Neural-network predictions for known or invented materials

[ML-DFT (r2SCAN)] Ta9VSe25 (I-4), (120) surface, from the bulk band edges: valence band maximum below the vacuum level = 5.6 eV
[ML-r²SCAN+rVV10] rhombohedral MgHgSe₂ (#160), (213̄1) surface, from the bulk band edges: valence band maximum below the vacuum level = 5.9 eV
[ML-hybrid DFT (HSE06)] cubic Tl₂LiLaBr₆ (#225), (311) surface, from the bulk band edges: valence band maximum below the vacuum level = 7.3 eV
[ML-hybrid DFT (HSE06)] tetragonal Mg₅OS₄ (#119), (1110) surface, from the bulk band edges: valence band maximum below the vacuum level = 6.6 eV
[ML-DFT (r2SCAN)] orthorhombic Ra₂Al₆CuP₂O₁₇ (#63), (021) surface, from the bulk band edges: valence band maximum below the vacuum level = 6.0 eV
[ML-hybrid DFT (HSE06)] triclinic Cs₂H₇P₃O₉ (#2), (011) surface, from the bulk band edges: valence band maximum below the vacuum level = 7.7 eV
[ML-hybrid DFT (HSE06)] cubic Rb₂PbZnF₆ (#225), (110) surface, from the bulk band edges: valence band maximum below the vacuum level = 7.2 eV
[ML-DFT (r2SCAN)] cubic AcAlO₃ (#221), (110) surface, from the bulk band edges: valence band maximum below the vacuum level = 6.7 eV
[ML-DFT (r2SCAN)] orthorhombic Zn₂InNS₂ (#36), (010) surface, from the bulk band edges: valence band maximum below the vacuum level = 6.1 eV
[ML-DFT (r2SCAN)] rhombohedral LaZnPO (#166), (101̄4) surface, from the bulk band edges: valence band maximum below the vacuum level = 4.1 eV
[ML-r²SCAN+rVV10] monoclinic C₇H₃AgN₂O₆ (#14), (010) surface, from the bulk band edges: valence band maximum below the vacuum level = 6.2 eV
[ML-DFT (r2SCAN)] tetragonal BaIn₂Te₄ (#125), (110) surface, from the bulk band edges: valence band maximum below the vacuum level = 4.0 eV
[ML-r²SCAN+rVV10] orthorhombic Ca₃BAsS₇ (#62), (001) surface, from the bulk band edges: valence band maximum below the vacuum level = 6.4 eV
[ML-DFT (r2SCAN)] trigonal Sr₉Bi₂Te₆ (#164), (101̄4) surface, from the bulk band edges: valence band maximum below the vacuum level = 3.6 eV
[ML-DFT (r2SCAN)] Ag2GeS3 (Cc), (001) surface, from the bulk band edges: valence band maximum below the vacuum level = 5.7 eV
[ML-DFT (r2SCAN)] monoclinic Ba₂Ca(BO₃)₂ (#12), (221̄) surface, from the bulk band edges: valence band maximum below the vacuum level = 5.0 eV
[ML-DFT (r2SCAN)] orthorhombic FrCuPO₄ (#61), (010) surface, from the bulk band edges: valence band maximum below the vacuum level = 5.2 eV
[ML-r²SCAN+U] monoclinic MoCoGe₂O₆ (#15), (010) surface, from the bulk band edges: valence band maximum below the vacuum level = 5.9 eV
[ML-DFT (r2SCAN)] triclinic Li₂Sn₂S₃ (#2), (11̄0) surface, from the bulk band edges: valence band maximum below the vacuum level = 4.6 eV
[ML-hybrid DFT (HSE06)] monoclinic C₅H₈O₇P₂S₂ (#15), (311̄) surface, from the bulk band edges: valence band maximum below the vacuum level = 6.8 eV
[ML-r²SCAN+rVV10] ZnMn2S3 (Cmc21), (131) surface, from the bulk band edges: valence band maximum below the vacuum level = 6.2 eV
[ML-hybrid DFT (HSE06)] orthorhombic LaLu₂O₃N (#69), (012) surface, from the bulk band edges: valence band maximum below the vacuum level = 4.2 eV
[ML-DFT (r2SCAN)] monoclinic CaUMo₄O₁₆ (#13), (101̄) surface, from the bulk band edges: valence band maximum below the vacuum level = 8.6 eV
[ML-hybrid DFT (HSE06)] orthorhombic Ag₅NaO₄ (#58), (010) surface, from the bulk band edges: valence band maximum below the vacuum level = 6.0 eV
[ML-DFT (r2SCAN)] triclinic Li₂Ca₆TaIrO₁₂ (#1), (100) surface, from the bulk band edges: valence band maximum below the vacuum level = 3.1 eV
[ML-r²SCAN+rVV10] tetragonal Ba₂TeSe (#122), (110) surface, from the bulk band edges: valence band maximum below the vacuum level = 4.7 eV
[ML-DFT (r2SCAN)] C9H7NS (P212121), (101) surface, from the bulk band edges: valence band maximum below the vacuum level = 5.6 eV
[ML-hybrid DFT (HSE06)] orthorhombic BiAlO₃ (#54), (100) surface, from the bulk band edges: valence band maximum below the vacuum level = 6.5 eV
[ML-hybrid DFT (HSE06)] Sc2VO4 (P-1), (10-3) surface, from the bulk band edges: valence band maximum below the vacuum level = 3.5 eV
[ML-r²SCAN+U] Fe2(SeO3)3 (P63/m), (10-10) surface, from the bulk band edges: valence band maximum below the vacuum level = 7.8 eV
[ML-DFT (r2SCAN)] monoclinic LaY₃O₆ (#15), (110) surface, from the bulk band edges: valence band maximum below the vacuum level = 5.0 eV
[ML-hybrid DFT (HSE06)] monoclinic K₂Li₂IrO₄ (#14), (102̄) surface, from the bulk band edges: valence band maximum below the vacuum level = 3.5 eV